Approximate values from a learned model (not first-principles results)

NbO$_{10}$SeTaV (Fdd2)
functional: ML-r²SCAN
CBM effective mass: 2.4 m₀

A-site-ordered spinel Cr$_4$CuInS$_8$
functional: ML-r²SCAN
CBM effective mass: 0.4 m₀

Sr3Mg6Zn3Sb5P2 (P21/c)
functional: ML-r2SCAN+rVV10
CBM effective mass: 0.4 m₀

Br$_2$GaI$_4$U (C2)
functional: ML-r2SCAN+U
CBM effective mass: 9 m₀

C$_{18}$H$_{22}$I$_2$Pa$_2$O$_7$ (C2)
functional: ML-r2SCAN+rVV10
CBM effective mass: 42 m₀

B$_4$C$_2$N$_3$Na (C2/c)
functional: ML-r²SCAN
CBM effective mass: 0.6 m₀

C$_7$H$_5$ClN$_2$O$_3$ (P2$_1$/c)
functional: ML-r2SCAN+rVV10
CBM effective mass: 6 m₀

BiTa7O19 (P-6c2)
functional: ML-r²SCAN
CBM effective mass: 3 m₀

palladium gallium aluminum oxide PdGaAlO$_5$ (Pnnm)
functional: ML-r²SCAN
CBM effective mass: 1.6 m₀

ordered Sn$_{0.5}$Ge$_{0.5}$Se$_{0.5}$S$_{0.5}$ (Pmn2$_1$)
functional: ML-r²SCAN
CBM effective mass: 0.3 m₀

Os$_2$HfSn intermetallic (Fm$\bar{3}$m)
functional: ML-r²SCAN
CBM effective mass: 0.5 m₀

Br$_2$CuH$_{10}$N$_{10}$Zr$_4$ (P$\bar{1}$)
functional: ML-r2SCAN+rVV10
CBM effective mass: 10 m₀

CoHoIO$_6$ (P312)
functional: ML-r²SCAN
CBM effective mass: 0.9 m₀

As$_2$O$_8$SrZr (Fmmm)
functional: ML-r²SCAN
CBM effective mass: 0.9 m₀

BaCu$_4$S$_2$Se (P4/mmm)
functional: ML-r²SCAN
CBM effective mass: 0.4 m₀

cesium palladium fluoride Cs$_2$PdF$_4$ (P4/mmm)
functional: ML-r²SCAN
CBM effective mass: 5 m₀

rubidium copper manganese chloride RbCu$_2$MnCl$_8$ (P$\bar{1}$)
functional: ML-r2SCAN+U+rVV10
CBM effective mass: 6 m₀

cesium calcium manganese bromide Cs$_2$CaMnBr$_6$ (Fm$\bar{3}$m)
functional: ML-r2SCAN+U
CBM effective mass: 2.1 m₀

ordered Mg$_{0.5}$Zn$_{0.5}$Te (P$\bar{1}$)
functional: ML-r2SCAN, without spin-orbit coupling, over all directions
CBM effective mass: 0.24 m₀

As$_3$BrO$_{13}$Zr$_4$ (P2$_1$2$_1$2)
functional: ML-r²SCAN
CBM effective mass: 2.6 m₀

Cr$_2$Ge$_6$O$_{18}$W$_3$ (P1)
functional: ML-r²SCAN
CBM effective mass: 7 m₀

ClCsO$_6$Ru (P1)
functional: ML-r²SCAN
CBM effective mass: 14 m₀

MnF$_2$·2H$_2$O (C2/m)
functional: ML-r2SCAN+U
CBM effective mass: 0.5 m₀

PtO2(NO2)(NO3) (P312)
functional: ML-r2SCAN+rVV10
CBM effective mass: 3 m₀